Estimates, from a fitted model

ML-estimated band gap [eV]
K₃SbO₄ is 3.66
ReZrS₄ is 0.94
Lu2ZnS4 is 2.75
Hg₀.₉₉Au₀.₀₁Br₂ is 3.31
H₄AuC₂S₁.₉₅O₀.₀₅N₃ is 2.74
Ag₀.₉₂₈K₀.₁₅Na₁.₉₂YCl₆ (No. 148) is 4.76
CdDyKO₃ is 3.91
Al2SbAs is 1.69
Tl₂GeSO₂ is 2.31
Pnma Sr0.5Mg0.5HfS3 is 2.32
Sc₄Si₃S₆O₆ (No. 148) is 3.37
Zn0.93Mn0.07Te is 2.29
Cu₆Al₂Ge₄S₁₃ is 2.08
Dy0.5Bi0.5SBr is 1.86
Rh₂In₅AgS₁₁ is 1.43
WPb₂S₅ is 2.01
Sm₀.₀₅Gd₀.₉₅BO₃ is 6.11
Cd₀.₃Zn₀.₇Se is 2.29
Gd2ScTa0.05Nb0.95O7 is 4.02
GaLi₃P₂ is 2.23
Ru₀.₉Ir₀.₁P₂ is 0.88
N₂H₁₂NiBr₄O₂ is 3.41
SrAg₀.₂Li₁.₈SnSe₄ is 1.95
RuSe₁.₆S₀.₄ is 0.99
O₀.₂TePb₀.₈ is 0.20
CaGd0.6La1.4Se4 is 1.94
Pb2MnAg1.488Rb0.372S2O2 is 1.31
HfScAgS4 is 1.71
TbBr₅O₁₄ is 4.70
BaRbH₃ is 4.33
ZnGe₀.₉₂Si₀.₀₈P₂ is 1.98
Ga₀.₉In₀.₁Sb is 0.63